# Neural-network predictions for known or invented materials

Compound & Space group & Functional & Hole effective mass [m₀] \\
\hline
HgAs$_{2}$ & Pna2$_{1}$ & ML-r2SCAN & 0.45 \\
ZrCaKF$_{7}$ & Cmcm & ML-r2SCAN & 13.2 \\